Within ML-r2SCAN with HSE06's shift, amorphous W85La15 oxide (remark: a learned potential made the glass; this method failed a lab check) is found to have an estimated band gap energy by the Tauc method of 4.15 eV.
Within ML-r2SCAN+rVV10, Hf5H5P9O6 (P-1) is found to have an electron effective mass of 1.14 m₀.
Within ML-r2SCAN+rVV10, the Rh (111)/Nb-terminated NbB2 (0001) interface (remark: this method failed a lab check) is found to have a work of separation of 6.16 J/m^2.
Within ML-HSE, Ge5O10Ra6S6 (Pmna) is found to have a high-frequency relative permittivity of 3.61.
Within ML-r2SCAN with HSE06's shift, a-BZrON (20.7 at.% B, 18.3 at.% Zr, 47.6 at.% O and 13.4 at.% N) (remark: a learned potential made the glass; this method failed a lab check) is found to have an estimated band gap energy by the Tauc method of 4.07 eV.
Within ML-HSE06+SOC, In0.1875Al0.8125N/ZnO on GaN(0001) (remark: this method failed a lab check) is found to have a band offset CBM(second layer) − CBM(first layer) of -0.71 eV.
Within ML-r2SCAN+rVV10, K2LiInP2 (Ibam) is found to have an electron effective mass of 0.44 m₀.
Within ML-r²SCAN, NaFeH3 (Pm-3m) is found to have a formation energy per atom of -0.09 eV per atom.
Within ML-r2SCAN+U and HSE06, YbCrBr4 (P21/c) is found to have a total (electronic + ionic) dielectric constant of 7.7.
the SrxPb1−xSnO3 (x = 0.5)/NaNbO3 interface, strained to BaTi0.5Ge0.5O3 (001) was studied in an ML model of a dielectric-dependent hybrid+SOC (remark: this method failed a lab check), where its band offset VBM(first layer) − VBM(second layer) equals 0.58 eV.
Within ML-HSE06+SOC, the HgSe/In0.125Al0.5625Ga0.3125As0.5Sb0.5 interface, strained to GaSb (001) (remark: this method failed a lab check) is found to have a band offset CBM(second layer) − CBM(first layer) of 1.41 eV.
CrAuAl2 (Fm-3m) was studied in ML-r²SCAN, where its modulus of rigidity (G) equals 45.8 GPa.
Within ML-r2SCAN+rVV10, the Sn (100)/1L BiOCl junction is found to have an unrelaxed work of adhesion of 0.27 J/m^2.
the PdTe2/1L ZrS3 junction was studied in ML-r2SCAN+rVV10 with HSE06 band edges (remark: this method failed a lab check), where its electron Schottky barrier equals 0.25 eV.
The interchange of one Ag atom and one In atom in silver indium sulfide (I-42d) (charge: 0) was studied in ML-r2SCAN+rVV10, where its defect formation energy E_form of a closely spaced antisite pair equals 1.23 eV.
Within ML-r²SCAN, InTmSnO5 (P2/m) is found to have an incompressibility of 160 GPa.